Calculated results with some random noise added

ferroelectric orthorhombic HfO2, nearest-neighbor pair of interstitial H and F replacing an O atom | approximate HSE06 | defect-pair binding energy for F_O(+1) + H_i(+1) → F_O–H_i(+2): 0.03 eV
4H-SiC (space group P63mc), complex of a P_C substitution and Si at a C site | approximate HSE06 | energy lowering upon pairing, P_C(+1) + Si_C(+1) → P_C–Si_C(+2): -0.52 eV
c-In2O3, Si_In-Sn_In complex | approximate HSE06 | neutral-state association energy: -0.76 eV
alpha-quartz SiO2, 1NN complex of a single Al atom replacing Si with Mg on the Si sublattice | approximate HSE06 (remark: the host may rearrange around Mg_Si(0)) | energy lowering upon pairing, Al_Si(-1) + Mg_Si(0) → Al_Si–Mg_Si(-1): 0.99 eV
β-Ga2O3, Mg_Ga substitutional defect and the Sn_Ga substitutional defect side by side | approximate HSE06 | pair binding energy (Mg_Ga(-1) + Sn_Ga(+1) → Mg_Ga–Sn_Ga(0)): 0.13 eV
α-Al2O3, La at a site normally held by Al adjacent to C on the O sublattice | approximate HSE06 | charge-conserving binding energy for C_O(-1) + La_Al(0) → C_O–La_Al(-1): -0.43 eV
HfZrO4 (space group Pc), nearest-neighbour configuration of one N atom in place of a host O atom and F substituting for O, an ordered alloy | approximate HSE06 (remark: the host may rearrange around F_O–N_O(+6); F_O–N_O(+6) may not be converged; the host may rearrange around N_O(+7); N_O(+7) may not be converged) | equilibrium binding energy at the host's own trapped hole's level: -1.09 eV
wurtzite GaN, Li on Ga's site next to O on N's site | approximate HSE06 | association energy for Li_Ga(-2) + O_N(+1) → Li_Ga–O_N(-1): 2.2 eV
monoclinic ZrO2, La_Zr-La_Zr complex | approximate HSE06 (remark: the host may rearrange around La_Zr–La_Zr(+2); the host may rearrange around La_Zr(+1)) | binding energy (positive if they attract) (La_Zr(+1) + La_Zr(+1) → La_Zr–La_Zr(+2)): 0.45 eV
diamond cubic Si (space group Fd-3m), Bi-on-Si substitution and Sn on the Si sublattice side by side | approximate HSE06 | binding energy (positive if they attract) (Bi_Si(+1) + Sn_Si(0) → Bi_Si–Sn_Si(+1)): -0.12 eV
cubic GaAs, Be on Ga's site next to Ga on As's site | approximate HSE06 | binding energy of the complex formed via Be_Ga(-1) + Ga_As(+1) + h⁺ → Be_Ga–Ga_As(+1): 0.83 eV